Estimates, from a fitted model

Columns: ML-estimated fundamental band gap [eV]; ML-estimated Young modulus [GPa]; ML-estimated Debye temperature [K]; ML-estimated zero-frequency dielectric constant; ML-estimated enthalpy of formation from the elements [eV/atom]
Pb0.5Ge0.5Se: 0.79, 39, 170, 28, -0.41
Zn0.61Mn0.45Fe1.746Ni0.194O4: 1.65, 160, 520, 16, -1.77
CsZrCuO3: 3.00, 69, 270, 14, -2.47
Si6Fe13P22Ge8 (I-42m, #121): 0.46, 230, 590, 30, -0.39
MoAs2O6: 2.49, 63, 320, 19, -1.61
BaZr0.4Ti0.6N2: 1.71, 120, 360, 28, -1.49
La12Mn3Se26S2: 1.40, 67, 220, 18, -1.79
Co0.8TeFe0.2Cl: 0.82, 55, 230, 12, -0.57
Fe0.97Cr0.03Se2: 0.91, 200, 420, 23, -0.38
LiNb0.14Ta0.86O3 (R3c, #161): 4.28, 200, 490, 45, -2.92
KSc5S8: 2.00, 80, 360, 16, -2.12
CsAg3Te2: 0.87, 27, 130, 13, -0.47
YFe0.59La0.41O3: 2.28, 170, 460, 20, -3.25
Cs3Bi1.58Sb0.42Br9: 2.49, 18, 120, 12, -1.34
Zn0.17Cd0.83S: 2.58, 53, 230, 9, -0.82
Mn0.5Zn0.5CN2: 3.61, 74, 390, 9, -0.15